Surrogate-model predictions for known or invented materials (not first-principles results):

Within ML-r²SCAN+rVV10 with HSE06 band edges, monolayer ZrS2 contacted by Bi(0001) (remark: this method failed a lab check) is found to have an n-type Schottky barrier height of 0.25 eV.
Within ML-r²SCAN, the HfC/3C-SiC(100) metal-semiconductor junction is found to have an interfacial energy of 2.60 J/m2.
amorphous Al–Zr–Hf–O (23.5 at.% Al, 12.3 at.% Zr, 1.5 at.% Hf and 62.8 at.% O) was studied in ML-r²SCAN+rVV10 (remark: a learned potential made the glass), where its energy of formation from the elements equals -3.41 eV atom⁻¹.
Within ML-HSE, YGa3(BO3)4 (space group R32, rhombohedral) is found to have an electronic part of the relative permittivity (εel) of 3.20.
bilayer TaF4 was studied in ML-r²SCAN+rVV10 (remark: this method failed a lab check), where its ideal work of separation equals 0.444 J/m2.
Ta6PtZn (space group Pm-3, cubic) was studied in ML-r²SCAN, where its unscreened plasma frequency equals 3.48 eV.
Within ML-r²SCAN, Cs2KGa3F12 (space group R-3m, rhombohedral) is found to have a hole mass of 18.1 m_e.
Within ML-r²SCAN, the BaNiS2(110) surface (space group I-42d, tetragonal) is found to have a surface energy γ of 0.51 J/m2.
monolayer Bi2Se3 contacted by Pd(100) was studied in ML-r²SCAN+rVV10 with HSE06 band edges (remark: this method failed a lab check), where its n-type Schottky barrier height equals -0.47 eV.
Within ML-r²SCAN+rVV10 with HSE06 band edges, monolayer PdSe2 on IrTe2 (remark: this method failed a lab check) is found to have an n-type Schottky barrier height of 1.21 eV.
Within ML-HSE06+SOC, the interface of In0.75Al0.25As0.875Sb0.125 with GaP0.4375As0.5625 grown on GaAs(001) (remark: this method failed a lab check) is found to have a conduction-band offset (GaAs0.5625P0.4375 minus In0.75Al0.25As0.875Sb0.125) of 0.50 eV.
Within ML-r²SCAN+rVV10 with HSE06 band edges, Fm-3m CoSi2(111) on R-3 Te4O9(0001) (remark: this method failed a lab check) is found to have an n-type Schottky barrier height of 0.62 eV.